Machine-learning estimates, not calculations

With ML-estimated HSE06, we obtain for Cl on the S sublattice and a single Sn atom replacing Mo on neighbouring sites in 2H-MoS2 (remark: shallow levels aren't counted) a thermodynamic 0/-1 level above the valence band of 0.16 eV.